ML estimates (not simulated directly):

| Compound | Space group | Theory | Result |
|---|---|---|---|
| Zn6ZrSc5 | Cmmm, no. 65 | ML-r2SCAN | G 47.9 GPa |
| SnAl3Zr3C6(011) slab | Amm2, no. 38 | ML-r2SCAN | Ead of H using r²SCAN -1.07 eV |